Formula	Functional	Remark	Electron barrier [eV]
Fm-3m ScS (100) contact to P4mm PbTiO₃ (210)	ML-r2SCAN+rVV10 with HSE06 band edges	this method failed a lab check	0.2
Fm-3m NbC (100) contact to Pa-3 PtAs₂ (100)	ML-r2SCAN+rVV10 with HSE06 band edges	this method failed a lab check	0.3
Pm-3m YB₆ (110) contact to I4/mmm Ba₂ZnN₂ (001)	ML-r2SCAN+rVV10 with HSE06 band edges	this method failed a lab check	0.3
Fm-3m Au (110) contact to C2/c LaNbO₄ (010)	ML-r2SCAN+rVV10 with HSE06 band edges	this method failed a lab check	1.6
I4/mmm ZrAl₃ (001) contact to Fm-3m PbS (100)	ML-r2SCAN+rVV10 with HSE06 band edges	this method failed a lab check	0.0
Pm-3m TiRu (110) contact to R-3 CaPdF₆ (11-20)	ML-r2SCAN+rVV10 with HSE06 band edges	this method failed a lab check	0.8
Fm-3m Al(100) on Fm-3m BaO(100)	ML-r2SCAN+rVV10 with HSE06 band edges	this method failed a lab check	0.4
I4/mmm Gd₂BiO₂ (101) contact to P6₃mc MgTe (10-10)	ML-r2SCAN+rVV10 with HSE06 band edges	this method failed a lab check; 4f levels left out	1.6
Pbcn FeAl3Si2(100) on Pca21 HfO2(110)	ML-r2SCAN+rVV10 with HSE06 band edges	this method failed a lab check	1.4
P6₃/mcm Zr₅Al₃C (10-10) contact to P6₃/mmc MoS₂ (0001)	ML-r2SCAN+rVV10 with HSE06 band edges	this method failed a lab check	0.6
P6₃/mmc Tm (0001) contact to Fd-3m MgAl₂O₄ (100)	ML-r2SCAN+rVV10 with HSE06 band edges	this method failed a lab check; 4f levels left out	2.2
Im-3m W (100) contact to R-3c In₅Cl₉ (10-11)	ML-r2SCAN+rVV10 with HSE06 band edges	this method failed a lab check	0.9
P6₃/mmc Tm (0001) contact to Fm-3m K₂Te (111)	ML-r2SCAN+rVV10 with HSE06 band edges	this method failed a lab check; 4f levels left out	0.0
Im-3m Ta (100) contact to R-3m BaTiF₆ (11-20)	ML-r2SCAN+rVV10 with HSE06 band edges	this method failed a lab check	0.5
Pm-3n Nb₃Au (100) contact to C2/c MgGeO₃ (110)	ML-r2SCAN+rVV10 with HSE06 band edges	this method failed a lab check	0.4
I4/mcm Ta₅Si₃ (110) contact to Fm-3m Xe (110)	ML-r2SCAN+rVV10 with HSE06 band edges	this method failed a lab check	2.4
Pnnm Zr₂Se (100) contact to P6₃/m Si₃N₄ (10-10)	ML-r2SCAN+rVV10 with HSE06 band edges	this method failed a lab check	3.3
P63/mmc Mg(0001) on P-43m Cu3TaTe4(110)	ML-r2SCAN+rVV10 with HSE06 band edges	this method failed a lab check	0.6
Cmcm ZrSi (010) contact to Immm K₂PtS₂ (011)	ML-r2SCAN+rVV10 with HSE06 band edges	this method failed a lab check	1.0
C2/m NbTe2(10-1) on Ia-3 Y2O3(110)	ML-r2SCAN+rVV10 with HSE06 band edges	this method failed a lab check	3.2
P4/mmm CuAu (101) contact to Pnma MoO₃ (100)	ML-r2SCAN+rVV10 with HSE06 band edges	this method failed a lab check	0.3
Fm-3m Ag(111) on I-42d SiO2(110)	ML-r2SCAN+rVV10 with HSE06 band edges	this method failed a lab check	3.5
Fm-3m NbN (100) contact to I-42d CuInTe₂ (110)	ML-r2SCAN+rVV10 with HSE06 band edges	this method failed a lab check	0.5
P6₃/mmc Ti₂AlN (0001) contact to F-43m AlAs (110)	ML-r2SCAN+rVV10 with HSE06 band edges	this method failed a lab check	0.5